Task: estimate the ML-r2SCAN+rVV10 result for La₆H₁₄O₆ (space group P2₁).
Answer: cohesive energy 4.48 eV/atom

Q: What does ML-DFT (r2SCAN) give for BaCdSn2O4 (space group Cmcm)?
A: The cohesive energy is 4.35 eV/atom.

Task: estimate the ML-DFT (r2SCAN) result for Sc₂₅Al₇ (space group Fm-3m).
Answer: cohesive energy 4.12 eV/atom

Q: What does ML-r2SCAN+rVV10 give for Ta₂NbTe₆ (space group Cm)?
A: The cohesive energy is 4.73 eV/atom.